A fitted model's guesses for known or invented materials (not first-principles results):

With ML-r²SCAN+rVV10, we obtain for amorphous Zn66In20Al14 oxide (remark: a learned potential made the glass) a modulus of elasticity in tension of 99 GPa. With ML-r²SCAN+rVV10, we obtain for amorphous Si48Y35Ni17 oxide (remark: a learned potential made the glass) a modulus of elasticity in tension of 90 GPa. With ML-r²SCAN+rVV10, we obtain for amorphous Si0.7Al0.22Ca0.08OxNy (N/(N+O) = 0.84) (remark: a learned potential made the glass) a modulus of elasticity in tension of 210 GPa. Calculations on amorphous Bi0.44Zr0.31Hf0.25O1.78 with ML-r²SCAN+rVV10 (remark: a learned potential made the glass) yield a modulus of elasticity in tension of 85 GPa. With ML-r²SCAN+rVV10, we obtain for amorphous H41N4Se55 (mass density 2.865 g cm⁻³) (remark: a learned potential made the glass) a modulus of elasticity in tension of 85 GPa. Calculations on amorphous P44Si33Y23 oxynitride with 24% N with ML-r²SCAN+rVV10 (remark: a learned potential made the glass) yield a modulus of elasticity in tension of 93 GPa. Calculations on amorphous W52Ge26Zr22 oxide with ML-r²SCAN+rVV10 (remark: a learned potential made the glass) yield a modulus of elasticity in tension of 45.8 GPa. With ML-r²SCAN+rVV10, we obtain for amorphous Si0.7La0.22Lu0.08O1.85 (remark: a learned potential made the glass) a modulus of elasticity in tension of 71 GPa. With ML-r²SCAN+rVV10, we obtain for amorphous Si0.4Ti0.31Nb0.29O2.145 (remark: a learned potential made the glass) a modulus of elasticity in tension of 70 GPa. Calculations on amorphous Hf0.75Lu0.25OxNy (N/(N+O) = 0.5) with ML-r²SCAN+rVV10 (remark: a learned potential made the glass) yield a modulus of elasticity in tension of 152 GPa. With ML-r²SCAN+rVV10, we obtain for amorphous Ti0.89La0.11O1.945 (remark: a learned potential made the glass) a modulus of elasticity in tension of 118 GPa. With ML-r²SCAN+rVV10, we obtain for amorphous Si0.38Al0.35Mg0.27O1.555 (remark: a learned potential made the glass) a modulus of elasticity in tension of 103 GPa.